# Properties predicted by machine learning (not simulated directly)

formula; symmetry; theory; remark; result
c-BN(001)/Pt interface; -; ML-r2SCAN with HSE06 band edges; this method failed a lab check; barrier height ΦBn 3.46 eV
Pb2TeO6; P-3m1; ML-r2SCAN+rVV10; -; estimated electronic band gap 1.92 eV